1. Sr3CoPRh (R-3c): ML-DFT-r2SCAN real dielectric function ε1(633 nm) 4
2. Cu1 Sb1 Se4 Zn2 (I-42m), at 300 K: ML-r2SCAN+rVV10 lattice thermal conductivity at a grain size of 100 nm 1.5 W/m-K
3. As2 Ge2 O7 (P-1): ML-DFT-r2SCAN electron polaron binding energy 200 meV
4. B1 O1 Sn3 (Pmn21): ML-DFT-r2SCAN D(EF) 0.15 per eV per atom
5. Bi2 Mn3 O9 Sr1 (R-3m): ML-r2SCAN+U spin polarization of the density of states at the Fermi level 100 %
6. Mo15 O48 Sb1 Y16 (P-1): ML-r2SCAN+U+rVV10 energy by which FM order is favored over the best competing order -64 meV per magnetic atom
7. hexagonal dysprosium oxide, Y substitutional on Dy (YDy), in the growth that favours it most: ML-r2SCAN with HSE06 band edges (remark: further charges may be stable) E_f(q = +1, EF = E_VBM) -0.1 eV
8. Sr2Co3F10 (P21/c): ML-r2SCAN+U second-order elastic constant C13 54 GPa